Surrogate-model predictions

a film of fcc cobalt(110) on dinickel germanide (100) was studied in ML-estimated r²SCAN+rVV10, where its W_sep equals 3.4 J/m^2.

Within ML-estimated r²SCAN+rVV10, a film of dititanium oxide (01-11) on palladium monogermanide (011) is found to have a W_sep of 2.5 J/m^2.

Within ML-estimated r²SCAN+rVV10, a film of Y4C5(100) on LaRu2(100) is found to have a W_sep of 2.3 J/m^2.

Within ML-estimated r²SCAN+rVV10, Fm-3m Co2MnSi(110) on Fm-3m Co2MnAl(100) is found to have a W_sep of 4.4 J/m^2.

Cmc21 Al4CO4(010) on P42/mnm CoF2(101) was studied in ML-estimated r²SCAN+rVV10, where its W_sep equals 2 J/m^2.

Within ML-estimated r²SCAN+rVV10, a film of TiRe(110) on YZn(110) is found to have a W_sep of 3.5 J/m^2.

Within ML-estimated r²SCAN+rVV10, a film of niobium diantimonide (001) on tungsten mononitride (10-10) is found to have a W_sep of 2.4 J/m^2.

Within ML-estimated r²SCAN+rVV10, a film of nickel(II) sulfide (11-20) on sodium bifluoride (01-12) (remark: this method failed a lab check: work of separation) is found to have a W_sep of 0.3 J/m^2.